Estimated by a model fitted to DFT

| Formula | Space group | System | Theory | Migration barrier [eV] |
|---|---|---|---|---|
| SiC | F4̄3m | interstitial Co (Coᵢ) diffusion, 3C, +1 charge state | ML-estimated r²SCAN | 2.46 |